Learned estimates of DFT results for real and hypothetical materials (not first-principles results)

Task: estimate the ML-r²SCAN result for Sn6Ge [P42/ncm].
Answer: predicted energy gap 0.0 eV

Q: What does ML-HSE06 on a learned potential's paths give for Se migration by the vacancy mechanism in InSeS [P21/c] (charge: 2, path: the easiest)?
A: The diffusion barrier is 1.0 eV.